Predictions of a model fitted to DFT for real and hypothetical materials (not simulated directly)

TaMoN/BAs(001)
functional: ML-r2SCAN with HSE06 band edges
remark: this method failed a lab check
n-type Schottky barrier height: 1.34 eV

Ta2Si/β-Ga2O3(100)
functional: ML-r2SCAN with HSE06 band edges
remark: this method failed a lab check
n-type Schottky barrier height: 0.28 eV

ScPd2Ga/ZnS(001)
functional: ML-r2SCAN with HSE06 band edges
remark: this method failed a lab check
n-type Schottky barrier height: 0.93 eV

LaOs2/GaP(110)
functional: ML-r2SCAN with HSE06 band edges
remark: this method failed a lab check
n-type Schottky barrier height: 1.13 eV

Yb3Ge5/AlGaSb2(110)
functional: ML-r2SCAN with HSE06 band edges
remark: this method failed a lab check
n-type Schottky barrier height: 0.37 eV

NbNi3/Ge(110)
functional: ML-r2SCAN with HSE06 band edges
remark: this method failed a lab check
n-type Schottky barrier height: 0.51 eV

La3Sn7/BeTe(001)
functional: ML-r2SCAN with HSE06 band edges
remark: this method failed a lab check
n-type Schottky barrier height: 1.53 eV

Pt3Pb/H-terminated diamond(111)
functional: ML-r2SCAN with HSE06 band edges
remark: this method failed a lab check
n-type Schottky barrier height: 4.63 eV

Sc3CoC4/Si(110)
functional: ML-r2SCAN with HSE06 band edges
remark: this method failed a lab check
n-type Schottky barrier height: 0.40 eV

CoPt3/6H-SiC(000-1)
functional: ML-r2SCAN with HSE06 band edges
remark: this method failed a lab check
n-type Schottky barrier height: 0.84 eV

ScB12/F-terminated diamond(111)
functional: ML-r2SCAN with HSE06 band edges
remark: this method failed a lab check
n-type Schottky barrier height: 0.72 eV

Ni/Ge(110)
functional: ML-r2SCAN with HSE06 band edges
remark: this method failed a lab check
n-type Schottky barrier height: 0.57 eV